compound; symmetry; case; theory; remark; transition level above valence band (+1/0) [eV]
Ba₂CdPdO₅; Cmme; oxygen monovacancy; ML-HSE; further charges may be stable; 0.97
clinopyroxene CaMgGe₂O₆; -; nitrogen-for-oxygen substitution; ML-HSE; further charges may be stable; 1.65
Cu₃NbTe₄; P4̄3m; iodine-for-tellurium substitution; ML-HSE; further charges may be stable; 1.06
germanium disulfide (GeS₂); Fdd2; chlorine-for-sulfur substitution; ML-r²SCAN+rVV10 with HSE06 band edges; further charges may be stable; 1.95